Machine-learning estimates, not calculations

estimated HSE06 run on bixbyite In2O3 [Ia-3], Hf on the In site paired with a Te_O substitution (remark: shallow levels aren't counted) finished: location of ε(+5/+3) above the valence band edge = 0.5 eV
ML-estimated HSE06 run on hafnon, HfSiO4, nearest-neighbour configuration of Sn at a site normally held by Hf and C substituting for Hf (remark: shallow levels aren't counted) finished: transition level above valence band (-3/-4) = 5.48 eV
ML-HSE06 run on wurtzite AlN [P63mc], single C atom replacing Al adjacent to the Li_i defect (remark: shallow levels aren't counted) finished: E(-2/-4) − E_VBM = 5.29 eV
ML-estimated HSE06 run on alpha-quartz SiO2 [P3221], Y_Si-V_Si pair (remark: shallow levels aren't counted) finished: thermodynamic -2/-3 level above the valence band = 6.2 eV
estimated HSE06 run on rutile TiO2, complex of Mg replacing a Ti atom and Sc on the Ti site (remark: shallow levels aren't counted) finished: location of ε(0/-1) above the valence band edge = 0.43 eV
estimated HSE06 run on ferroelectric orthorhombic HfO2, complex of interstitial F and C on the O sublattice at nearest-neighbour separation (remark: shallow levels aren't counted) finished: thermodynamic charge transition level (+3/+1) from the valence band = 3.04 eV
estimated HSE06 run on 4H-SiC [P63mc], nearest-neighbour configuration of the Li_i defect and the S_C substitutional defect (remark: shallow levels aren't counted) finished: +3/+1 charge-state transition energy above the VBM = 1.7 eV
ML-estimated HSE06 run on baddeleyite (ZrO2), substitutional germanium on the zirconium sublattice beside silver in place of one zirconium atom (remark: shallow levels aren't counted) finished: transition level above valence band (-3/-5) = 4.25 eV
ML-predicted HSE06 run on wurtzite GaN, As replacing a N atom paired with a Na atom occupying a Ga site (remark: shallow levels aren't counted) finished: (0/-1) level measured from the valence band maximum = 1.2 eV
ML-HSE06 run on fluorite CaF2, Hf_Ca-O_F pair (remark: shallow levels aren't counted) finished: ε(0/-1) − E_V = 8.53 eV
surrogate HSE06 run on cubic BN, one K atom in an interstitial position and the Sn-on-B substitution side by side (remark: shallow levels aren't counted) finished: 0/-1 level relative to the VBM = 5.78 eV
ML-predicted HSE06 run on HfZrO4 [Pc], Se at a site normally held by O with Li on the Zr sublattice as its nearest neighbour, an ordered alloy (remark: shallow levels aren't counted) finished: transition level above valence band (+1/-1) = 2.25 eV
estimated HSE06 run on α-Al2O3, C on the Al sublattice paired with the Cd-on-Al substitution at nearest-neighbour distance (remark: shallow levels aren't counted) finished: ε(+2/+1) referenced to the valence band edge = 0.53 eV
ML-HSE06 run on crystalline InGaZnO4, with Ga and Zn ordered in rows, extra, interstitial oxygen atom beside a gallium vacancy (remark: shallow levels aren't counted) finished: thermodynamic charge transition level (-1/-2) from the valence band = 1.94 eV
estimated HSE06 run on diamond cubic Si [Fd-3m], substitutional Sc on the Si sublattice beside Au at a Si site (remark: shallow levels aren't counted) finished: transition level above valence band (+1/0) = 0.12 eV
ML-estimated HSE06 run on diamond, complex of indium at a carbon site and a F_i interstitial (remark: shallow levels aren't counted) finished: 0/-1 level relative to the VBM = 1.94 eV
ML-predicted HSE06 run on B1 MgO, H_i-Ni_i complex (remark: shallow levels aren't counted) finished: +1/-1 level relative to the VBM = 4.99 eV